# Approximate values from a learned model for possibly hypothetical materials

Calculations on CdNaBrCl2 (space group Pnma) (temperature: 300) with ML-r²SCAN yield a mean κ_lat at 300 K with no phonon–isotope scattering (r2SCAN phonon BTE) of 0.84 W/m-K.
With ML-r²SCAN, we obtain for germylsodium (NaGeH3) (space group Pnma) (temperature: 300) a mean κ_lat at 300 K with no phonon–isotope scattering (r2SCAN phonon BTE) of 1.56 W/m-K.
Calculations on SnCa5Se6 (space group C2/m) (T/K = 300) with ML-r2SCAN+rVV10 yield a lattice thermal conductivity without isotope scattering of 4.8 W/m-K.
With ML-r²SCAN, we obtain for AlScK2O4 (space group P21/c) (T/K = 300) a lattice thermal conductivity without isotope scattering of 1.77 W/m-K.
With ML-r²SCAN, we obtain for Al2La4CaSr2O12 (space group P-1) (T/K = 300) a lattice thermal conductivity without isotope scattering of 1.94 W/m-K.
Calculations on Ge3B2Se6 (space group C2/c) (T/K = 300) with ML-r²SCAN yield a lattice thermal conductivity without isotope scattering of 1.12 W/m-K.
Calculations on Zn4K10O9 (space group P42/nmc) (T/K = 300) with ML-r²SCAN yield a lattice thermal conductivity without isotope scattering of 1.18 W/m-K.
Calculations on Ga5AlSrGeO11 (space group P-3) with ML-r²SCAN yield a mean κ_lat at 300 K with no phonon–isotope scattering (r2SCAN phonon BTE) of 2.49 W/m-K.
With ML-r²SCAN, we obtain for Zn3HgSe4 (space group P-43m) a mean κ_lat at 300 K with no phonon–isotope scattering (r2SCAN phonon BTE) of 3.05 W/m-K.
Calculations on NiCoRaF6 (space group P-1) (T/K = 300) with ML-r2SCAN+U yield a lattice thermal conductivity without isotope scattering of 1.88 W/m-K.
With ML-r2SCAN+rVV10, we obtain for GaFrSe2 (space group C2/c) (T/K = 300) a lattice thermal conductivity without isotope scattering of 0.82 W/m-K.
Calculations on Cs2TeSe4 (space group C2) (T/K = 300) with ML-r2SCAN+rVV10 yield a lattice thermal conductivity without isotope scattering of 0.56 W/m-K.
Calculations on InAcSr2S5 (space group Cmc21) (T/K = 300) with ML-r²SCAN yield a lattice thermal conductivity without isotope scattering of 1.33 W/m-K.
With ML-r2SCAN+rVV10, we obtain for LaSbS3 (space group P212121) (temperature: 300) a mean κ_lat at 300 K with no phonon–isotope scattering (r2SCAN phonon BTE) of 0.91 W/m-K.
With ML-r²SCAN, we obtain for ZrGa2MgN4 (space group I-42m) (temperature: 300) a mean κ_lat at 300 K with no phonon–isotope scattering (r2SCAN phonon BTE) of 56 W/m-K.
Calculations on Ag8GeTe6 (space group P1) (temperature: 300) with ML-r2SCAN+rVV10 yield a mean κ_lat at 300 K with no phonon–isotope scattering (r2SCAN phonon BTE) of 0.253 W/m-K.